Machine-learning estimates, not calculations

formula & space group & system & theory & result \\
\hline
beta-gallium sesquioxide & #12 & pair made of a gallium self-interstitial and a silver-on-gallium substitution & estimated HSE06 & binding energy (positive if they attract) (Ag_Ga(0) + Ga_i(+3) → Ag_Ga–Ga_i(+3)) 1.02 eV \\
monoclinic HfO2 & P21/c & Ta on Hf's site next to W on Hf's site & estimated HSE06 & binding energy (positive if they attract) (Fermi level at mid-gap) -0.12 eV \\
hexagonal gallium mononitride & - & pair made of a lanthanum-on-gallium substitution and a chlorine-on-nitrogen substitution & ML-predicted HSE06 & binding energy (positive if they attract) (Cl_N(0) + La_Ga(0) → Cl_N–La_Ga(0)) 0.28 eV \\
4H-carborundum & #186 & pair made of a nitrogen interstitial defect and a gallium-on-silicon substitution & ML-estimated HSE06 & binding energy (positive if they attract) (Ga_Si(-1) + N_i(0) → Ga_Si–N_i(-1)) 0.07 eV \\
InGaZnO$_{4}$ (indium gallium zinc oxide) & #10 & pair made of a silicon-on-oxygen substitution and a manganese-on-gallium substitution, ordered alloy & ML-estimated HSE06 & binding energy (positive if they attract) (Mn_Ga(0) + Si_O(+6) → Mn_Ga–Si_O(+6)) 0.86 eV \\
diamond cubic elemental silicon & #227 & pair made of a chlorine interstitial defect and a substitutional boron dopant & surrogate HSE06 & binding energy (positive if they attract) (B_Si(-1) + Cl_i(+1) → B_Si–Cl_i(0)) 0.77 eV \\
wurtzite AlN & P63mc & C on Al's site next to a vacancy of Al & ML-HSE06 & binding energy (positive if they attract) (Fermi level at mid-gap) 2.59 eV \\
zinc-blende GaAs & F-43m & Ba on Ga's site next to N on As's site & surrogate HSE06 & binding energy (positive if they attract) (Ba_Ga(-1) + N_As(0) → Ba_Ga–N_As(-1)) 1.01 eV \\
α-germanium & - & pair made of the vacancy and a substitutional beryllium dopant & ML-predicted HSE06 & binding energy (positive if they attract) (Be_Ge(-2) + v_Ge(0) → Be_Ge–v_Ge(-2)) 0.47 eV \\
α-Al2O3 & R-3c & Si on Al's site next to interstitial Co & estimated HSE06 & binding energy (positive if they attract) (Si_Al(+1) + Co_i(-1) → Si_Al–Co_i(0)) 1.9 eV \\
zinc blende SiGe & - & pair made of a manganese interstitial defect and a carbon-on-silicon substitution, ordered alloy & ML-predicted HSE06 & binding energy (positive if they attract) (C_Si(0) + Mn_i(+1) → C_Si–Mn_i(+1)) 0.34 eV \\